Estimated by a model fitted to DFT

Task: estimate the surrogate HSE06 result for the Fe_Hf substitutional defect as a nearest neighbour of an interstitial H atom in monoclinic HfO2.
Answer: Fermi-level-dependent binding energy at mid-gap 0.56 eV